# A fitted model's guesses

amorphous Ca$_{25.9}$Zr$_{13.6}$B$_{3}$O$_{57.5}$; ML-r2SCAN (remark: a learned potential made the glass); ε(0) 15.8
non-crystalline Ta$_{0.59}$Zr$_{0.17}$Al$_{0.16}$Si$_{0.08}$O$_{2.215}$; ML-r2SCAN (remark: a learned potential made the glass); ε(0) 15.3
a-In$_{15}$Pb$_{56}$Ta$_{29}$; ML-r2SCAN (remark: a learned potential made the glass); ε(0) 23.0
amorphous Sb18As13Te69; ML-r2SCAN (remark: a learned potential made the glass); ε(0) 39.5
non-crystalline Sr$_{0.88}$Al$_{0.12}$O$_{1.06}$; ML-r2SCAN (remark: a learned potential made the glass); ε(0) 13.3
non-crystalline Zr$_{0.54}$Al$_{0.35}$Ta$_{0.11}$O$_{1.88}$; ML-r2SCAN (remark: a learned potential made the glass); ε(0) 18.1
amorphous H56C27Si11O6 at 2.336 g/cm³; ML-r2SCAN (remark: a learned potential made the glass); ε(0) 5.55
amorphous Zr82Co18 oxide; ML-r2SCAN (remark: a learned potential made the glass); ε(0) 22.8
amorphous Te60Zn40 oxide; ML-r2SCAN (remark: a learned potential made the glass); ε(0) 17.0
non-crystalline Zr$_{0.47}$Ti$_{0.29}$Si$_{0.19}$Hf$_{0.05}$O$_{x}$N$_{y}$ (N/(N+O) = 0.79); ML-r2SCAN (remark: a learned potential made the glass); ε(0) 27.0
non-crystalline B$_{0.67}$Hf$_{0.33}$O$_{1.665}$; ML-r2SCAN (remark: a learned potential made the glass); ε(0) 7.9
non-crystalline Si$_{0.39}$Ge$_{0.28}$B$_{0.26}$Zr$_{0.07}$O$_{1.87}$; ML-r2SCAN (remark: a learned potential made the glass); ε(0) 4.81
non-crystalline Si$_{0.38}$La$_{0.32}$Hf$_{0.3}$O$_{1.84}$; ML-r2SCAN (remark: a learned potential made the glass); ε(0) 14.1
non-crystalline La$_{0.42}$Hf$_{0.22}$Bi$_{0.18}$Nb$_{0.18}$O$_{1.79}$; ML-r2SCAN (remark: a learned potential made the glass); ε(0) 23.5
amorphous Y oxynitride with 32% N; ML-r2SCAN (remark: a learned potential made the glass); ε(0) 20.3
amorphous Hf59Al41 oxynitride with 59% N; ML-r2SCAN (remark: a learned potential made the glass); ε(0) 19.1
non-crystalline Sc$_{0.43}$Ta$_{0.37}$Hf$_{0.2}$O$_{1.97}$; ML-r2SCAN (remark: a learned potential made the glass); ε(0) 20.0
non-crystalline Co$_{9}$In$_{8}$Te$_{83}$; ML-r2SCAN (remark: a learned potential made the glass); ε(0) 34.0
non-crystalline In$_{0.58}$Si$_{0.36}$W$_{0.06}$O$_{1.77}$; ML-r2SCAN (remark: a learned potential made the glass); ε(0) 11.0
amorphous Hf55Ba38Si7 oxynitride with 47% N; ML-r2SCAN (remark: a learned potential made the glass); ε(0) 17.1
amorphous Mo47Li33Nb20 oxide; ML-r2SCAN (remark: a learned potential made the glass); ε(0) 13.9
non-crystalline Zr$_{0.36}$Ta$_{0.31}$La$_{0.16}$P$_{0.17}$O$_{2.16}$; ML-r2SCAN (remark: a learned potential made the glass); ε(0) 17.4
non-crystalline Si$_{0.64}$Ta$_{0.24}$Zn$_{0.12}$O$_{x}$N$_{y}$ (N/(N+O) = 0.13); ML-r2SCAN (remark: a learned potential made the glass); ε(0) 7.48
non-crystalline In$_{0.68}$Ga$_{0.23}$Sn$_{0.09}$O$_{1.545}$; ML-r2SCAN (remark: a learned potential made the glass); ε(0) 15.2